Compound	Functional	Remark	Result
monolayer SnSe2 on Cu3Au(111)	ML-r2SCAN+rVV10 with HSE06 band edges	this method failed a lab check	Schottky barrier height for electrons 0.0 eV
crystalline Ti3AlN4 on amorphous ZrO2	ML-r2SCAN	a learned potential made the glass; this method failed a lab check	effective workfunction Φ_eff 3.6 eV